These calculated values have been blurred a little, so none is exact.

The value we adopt for the approximate HSE06 hybrid DFT association energy (neutral pair from neutral constituents, positive = bound) of the N_As–C_As center in GaAs is about -0.01 eV.
Applied to Sn on Zn's site next to interstitial H in wurtzite ZnO (P63mc), approximate HSE06 hybrid DFT gives the association energy (neutral pair from neutral constituents, positive = bound) as 1.47 eV.
As for the P_Ge–Al_Ge center in Ge, the association energy (neutral pair from neutral constituents, positive = bound) with approximate HSE06 hybrid DFT comes out at 1.1 eV.
For Hf on Al's site next to Sc on Al's site in wurtzite AlN (P63mc), approximate HSE06 hybrid DFT gives the association energy (neutral pair from neutral constituents, positive = bound) as 0.60 eV.
The predicted association energy (neutral pair from neutral constituents, positive = bound) for C on Ga's site next to Li on Ga's site in wurtzite GaN (P63mc), using approximate HSE06 hybrid DFT, is about 4.24 eV.
If approximate HSE06 hybrid DFT is used for Al on Ga's site next to Ge on Ga's site in wurtzite GaN (P63mc), the resulting association energy (neutral pair from neutral constituents, positive = bound) is about -0.1 eV.
As for the Sn_Ga–Cd_Ga center in GaN, the association energy (neutral pair from neutral constituents, positive = bound) with approximate HSE06 hybrid DFT comes out at about 3.22 eV.
If approximate HSE06 hybrid DFT is used for C on O's site next to Ta on Zr's site in monoclinic ZrO2 (P21/c), the resulting association energy (neutral pair from neutral constituents, positive = bound) is 2.4 eV.
Within approximate HSE06 hybrid DFT, the association energy (neutral pair from neutral constituents, positive = bound) for the V_O–Al_Zr center in monoclinic ZrHfO4 (Pc, ordered alloy) comes to 4.0 eV.
For Cl on O's site next to Cu on Zn's site in wurtzite ZnO (P63mc), approximate HSE06 hybrid DFT gives the association energy (neutral pair from neutral constituents, positive = bound) as 0.7 eV.
